Surrogate-model predictions

{"formula": "monoclinic HfO2", "case": "one Cu atom in an interstitial position next to Ti on the Hf sublattice", "xc": "ML-HSE06", "remark": "shallow levels aren't counted", "distance of the -1/-2 level below the conduction band [eV]": 0.41}